Estimates, from a fitted model

Columns: ML-estimated bulk modulus [gigapascals]; ML-estimated hardness [gigapascals]; ML-estimated formation enthalpy [eV/atom]
KOsO3, 138 6.9 -1.47
Cs2WO4, 22.3 1.59 -2.35
KS2CuO2, 27.2 2.27 -1.16
B0.88Ru0.12, 240 30.0 -0.19
Zr14H8N2Se3, 126 7.1 -1.00
CoP2O4, 56 4.99 -1.90
Na2Se5, 17.8 0.81 -0.54
NaAg3(RhO3)2, 110 4.16 -0.74